Estimated by a model fitted to DFT

## HfZrO4 [Pc], Mn_Zr-S_O complex, an ordered alloy
ML-estimated HSE06 results
binding energy (positive if they attract) (Mn_Zr(-3) + S_O(0) → Mn_Zr–S_O(-3)): 0.95 eV

## 4H-SiC [P63mc], N_C substitution beside Cl at a C site
ML-predicted HSE06 results
energy gain upon Cl_C(+1) + N_C(+1) → Cl_C–N_C(+2): -0.07 eV

## fluorite CaF2, nearest-neighbour pair of Ba occupying one Ca site and B at a site normally held by Ca
ML-estimated HSE06 results
binding energy associated with B_Ca(-2) + Ba_Ca(0) + 2 e⁻ → B_Ca–Ba_Ca(-4): 0.6 eV

## wurtzite ZnO [P63mc], substitutional P on the Zn sublattice next to substitutional Sr on the Zn sublattice
surrogate HSE06 results
pair binding energy at total charge +1: 0.36 eV

## β-Ga2O3, Cu_i-Li_i complex
estimated HSE06 results
binding energy of the +3 complex: -0.56 eV

## quartz-type GeO2, tin at a germanium site beside scandium replacing a germanium atom
surrogate HSE06 results
neutral-state association energy: 0.17 eV

## germanium, As substituting for Ge as a nearest neighbour of F on the Ge sublattice
ML-predicted HSE06 results
binding energy for As_Ge(+1) + F_Ge(0) → As_Ge–F_Ge(+1): 1.07 eV

## wurtzite AlN, Ga on N's site next to a vacancy of N
surrogate HSE06 results
binding energy (positive if they attract) (Ga_N(+3) + v_N(+2) → Ga_N–v_N(+5)): -1.02 eV

## Si-I, extra Ni atom between lattice sites in the first coordination shell of a single Si vacancy
ML-estimated HSE06 results
reaction energy gain for v_Si(+1) + Ni_i(0) → v_Si–Ni_i(+1): 1.3 eV

## bixbyite Sc2O3, P substituting for Sc as a nearest neighbour of O occupying one Sc site
estimated HSE06 results
binding energy (positive if they attract) (O_Sc(-1) + P_Sc(+2) → O_Sc–P_Sc(+1)): 1.73 eV

## hexagonal La2O3, C occupying one La site next to a single Cl atom replacing O
ML-HSE06 results
stabilization energy of the pair in C_La(-3) + Cl_O(+1) → C_La–Cl_O(-2): 2.02 eV

## bixbyite In2O3, Ti on In's site next to interstitial Cl
surrogate HSE06 results
binding energy (attraction positive) for Ti_In(+1) + Cl_i(+1) → Ti_In–Cl_i(+2): -0.06 eV

## periclase (MgO), Be on Mg's site next to Sr on Mg's site
estimated HSE06 results
energy gain upon Be_Mg(+1) + Sr_Mg(0) → Be_Mg–Sr_Mg(+1): 0.71 eV

## α-Al2O3, Mn_Al-Al_i complex
estimated HSE06 results
fixed-charge binding energy for Mn_Al(0) + Al_i(+3) → Mn_Al–Al_i(+3): 0.86 eV

## wurtzite GaN, Li_Ga-Ta_Ga pair
ML-estimated HSE06 results
binding energy of the pair in charge state 0: 2.18 eV

## rutile TiO2, single Mg atom replacing Ti adjacent to substitutional Be on the Ti site
ML-estimated HSE06 results
binding energy for Be_Ti(0) + Mg_Ti(-2) → Be_Ti–Mg_Ti(-2): 0.4 eV

## HfO2 [Pca21], Cd on Hf's site next to Lu on Hf's site
ML-predicted HSE06 results
binding energy (positive if they attract) (Cd_Hf(0) + Lu_Hf(0) → Cd_Hf–Lu_Hf(0)): 0.75 eV

## zinc-blende InP [F-43m], silicon in place of one indium atom beside a Ni_In substitution
ML-estimated HSE06 results
binding energy when E_F lies at the valence band's top: -0.03 eV

## B3 AlAs, single La atom replacing Al as a nearest neighbour of Al substituting for As
ML-predicted HSE06 results
defect-pair binding energy for Al_As(0) + La_Al(0) → Al_As–La_Al(0): 0.54 eV

## alpha-quartz SiO2 [P3221], Zn atom occupying a Si site next to interstitial C
ML-HSE06 results
binding energy of the complex formed via Zn_Si(-2) + C_i(-2) → Zn_Si–C_i(-4): -1.88 eV

## hafnon, HfSiO4, Ge on Hf's site next to Ti on Hf's site
estimated HSE06 results
neutral complex dissociation energy: 0.04 eV

## h-BN [P63/mmc], Li in place of one B atom paired with O on the N site
surrogate HSE06 results
neutral-state association energy: 6.54 eV

## bulk 2H-WSe2, Ga on W's site next to Mo on W's site
estimated HSE06 results
binding energy at E_F = the conduction band's bottom: -0.21 eV

## rutile SnO2, Ga on Sn's site next to Ge on Sn's site
estimated HSE06 results
binding energy (positive if they attract) (Fermi level at the conduction band's bottom): 0 eV

## rhombohedral LaAlO3, nearest-neighbor pair of a Mn_La substitution and substitutional gallium on the aluminum sublattice
estimated HSE06 results
binding energy (positive if they attract) (Ga_Al(0) + Mn_La(-2) → Ga_Al–Mn_La(-2)): 0.08 eV

## zinc-blende ZnS, 1NN complex of one Mg atom in place of a host Zn atom with the Se_S substitutional defect
surrogate HSE06 results
stabilization energy of the pair in Mg_Zn(0) + Se_S(+1) → Mg_Zn–Se_S(+1): 0.1 eV

## 2H-MoS2, Cl_S-Sb_Mo complex
ML-HSE06 results
energy released by the reaction Cl_S(0) + Sb_Mo(-1) → Cl_S–Sb_Mo(-1): 0.23 eV

## β-Si3N4, nearest-neighbor pair of interstitial manganese and a carbon atom occupying a nitrogen site
estimated HSE06 results
association energy for C_N(-1) + Mn_i(-1) → C_N–Mn_i(-2): -0.26 eV

## zinc-blende GaAs [F-43m], Be interstitial paired with interstitial H
surrogate HSE06 results
binding energy (positive if they attract) (Fermi level at the valence band's top): 0.02 eV

## Si2N2O [Cmc21], complex of a Se atom occupying a N site and an extra, interstitial Cl atom
ML-predicted HSE06 results
binding energy (positive if they attract) (Se_N(+1) + Cl_i(-1) → Se_N–Cl_i(0)): 1.54 eV